Estimates, from a fitted model

compound | ML-estimated thermal conductivity [W/(m K)]
SrIr0.06Br1.94 is 0.87
Nd4ScOs is 0.91
Pd(PS3)2 is 8.2
Si3PdP4 is 9.0
Ba0.46Sr0.54SnO3 is 3.80
Dy3Al5O12 is 9.2
NbH4CoCO4 [P21/c] is 1.82
Fe5PIn2 is 7.1